# Machine-learning estimates for possibly hypothetical materials (not first-principles results)

ML-r2SCAN run on Ga2ZrMg3 [Pmc21, no. 26] finished: energy width ΔE of the hyperbolic window = 0.000 eV
ML-r2SCAN run on Sm2Ge3Au [Cmmm, no. 65] finished: energy width ΔE of the hyperbolic window = 0.000 eV
ML-r2SCAN run on AgPd2Sm2 [P4/mbm, no. 127] finished: energy width ΔE of the hyperbolic window = 0.000 eV
ML-r2SCAN run on PtRhW [I4mm, no. 107] finished: energy width ΔE of the hyperbolic window = 0.000 eV
ML-r2SCAN run on In3Ni2Nb3 [P-62m, no. 189] finished: energy width ΔE of the hyperbolic window = 0.000 eV
ML-r2SCAN run on ordered Ta2.5Nb0.5Fe2 [P4/mmm, no. 123] finished: energy width ΔE of the hyperbolic window = 0.000 eV
ML-r2SCAN run on GaCuPt2La [P-62m, no. 189] finished: energy width ΔE of the hyperbolic window = 0.000 eV
ML-r2SCAN run on Sn2Ag2Ca2Sr [R-3m, no. 166] finished: energy width ΔE of the hyperbolic window = 0.000 eV
ML-r2SCAN run on AlIr3Ca2Ge4 [P-4m2, no. 115] finished: energy width ΔE of the hyperbolic window = 0.000 eV
ML-r2SCAN run on La2CoSi2 [C2/m] finished: energy width ΔE of the hyperbolic window = 0.000 eV
ML-r2SCAN run on GaInScBa [P4mm, no. 99] finished: energy width ΔE of the hyperbolic window = 0.000 eV
ML-r2SCAN run on Zr2Mn3Ni [R-3m] finished: energy width ΔE of the hyperbolic window = 0.000 eV